We used a machine-learned model to estimate what the named method would give for every value below; these are not calculations or measurements. Some random noise has been added.

What does estimated r2SCAN meta-GGA give for the work of separation (relaxed, with the impurity staying on whichever surface gives the lower energy) of the interface between Sr(001) and Ti-terminated Ti₅Si₃(0001) containing H impurities at 4.9e14 cm⁻² (remark: not checked against measurements)? 1.17 J m⁻².
In this work, the dopant segregation energy (best interface site relative to the semiconductor interior, negative if the interface is preferred) for the Ti₃Pd₅/Si(110) interface with interstitial N (remark: an idealized interface) at the estimated r2SCAN meta-GGA level is -1.5 eV.
If estimated r2SCAN meta-GGA is used for the VRh₃/SiGe(001) interface with a single Ti interstitial (remark: an idealized interface), the resulting segregation energy (dopant energy at the best interface site minus that inside the semiconductor) is about -3.2 eV.
Checked the estimated HSE06 hybrid DFT E_b (neutral defects, positive means attraction) for the manganese–silver complex (Mn_i–Ag_i) in 2H-tungsten(IV) sulfide and got about 0.5 eV.
Checked the estimated r2SCAN meta-GGA relaxed interfacial work of separation for the Au(111)/B-terminated NbB₂(0001) interface after the addition of Ti at 0.92 monolayer coverage (remark: not checked against measurements) and got about 3.7 J m⁻².
With the estimated r2SCAN meta-GGA functional, the dopant segregation energy for a substitutional Al atom in the interfacial region of RhGe/Si(001) (remark: an idealized interface) works out to about -1.9 eV.
The estimated HSE06 hybrid DFT result for the binding energy of the complex for neutral defects (isolated defects minus complex) of a vacancy of Zn next to Re on Zn's site in zinc-blende ZnS (F-43m) is 3.6 eV.
The short answer is that the estimated r2SCAN meta-GGA relaxed separation work for WB(112) coated with TiN(001), with 2.6e14 atoms/cm² of Al at the boundary (remark: not checked against measurements) is 0.9 J m⁻².
The estimated r2SCAN+rVV10 relaxed interfacial work of separation for an overlayer of Au(001) on O-terminated PtCoO₂(0001) with 4.9 atoms of C per square nanometre at the buried interface (remark: this method has passed no lab check, and failed one on pairs that react) is about 2.26 J m⁻².
The incremental interstitial binding energy obtained with estimated HSE06 hybrid DFT for Si containing a single W interstitial attached to a complex of one vacancy and two C on adjoining lattice sites (remark: all defects neutral) is about 3.8 eV.
In this work, the relaxed separation work (lower of the values for leaving the impurity on the film or on the substrate) for the Ru(0001)/BiOCl(001) junction incorporating 0.42 ML of Cr (remark: this method failed a lab check: a work of adhesion's change between two substrates) at the estimated r2SCAN+rVV10 level is about 1.2 J m⁻².
The value we adopt for the estimated HSE06 hybrid DFT complex binding energy (neutral defects, isolated defects minus complex) of the iron–fluorine complex (Fe_Ge–F_Ge) in zinc-blende Si0.5Ge0.5 (ordered alloy) is 1.5 eV.
With exchange and correlation described by estimated r2SCAN+rVV10, the relaxed separation work (lower of the values for leaving the impurity on the film or on the substrate) for the Au(111)/NbSi₂(112̄1) interface with H at a coverage of 0.69 ML (remark: this method has passed no lab check, and failed one on pairs that react) is about 1.6 J m⁻².
